orthorhombic Ga1 Ir10 Sc4 Si1 (space group #55) was studied in ML-DFT-r2SCAN, where its interband ε_2 averaged over 800–2500 nm equals 37.4.

Ni(111) in contact with LaInO3(010) was studied in ML-r²SCAN+rVV10 (remark: this method failed a lab check), where its work of adhesion (capped at twice the metal surface energy) equals 2.36 J/m2.

Fe4Pt5Au (space group P4/mmm) was studied in ML-DFT-r2SCAN, where its ε′(633 nm) equals -3.1.

orthorhombic Au5 Nb1 Rh6 (space group #65) was studied in ML-DFT-r2SCAN, where its R(650 nm) equals 65.4 %.

orthorhombic Bi2 Ca5 Ge1 (space group #62) was studied in ML-r²SCAN+rVV10 shifted to the HSE06 gap, where its refractive index at 589 nm equals 4.39.

Within ML-DFT-r2SCAN, orthorhombic Al2 Au1 Mg5 (space group #55) is found to have an imaginary part of the interband dielectric function at 3 eV of 6.47.

Within ML-DFT-r2SCAN, tetragonal Ag1 Hf1 Pd1 Ti1 (space group #99) is found to have a minimum unscreened plasma frequency of 3.13 eV.

C2/m Nb2Se(001) on P42/n Zr3Ge(100), fit 2 was studied in ML-r²SCAN+rVV10, where its Φ(Nb2Se) − Φ(Zr3Ge) equals 0.20 eV.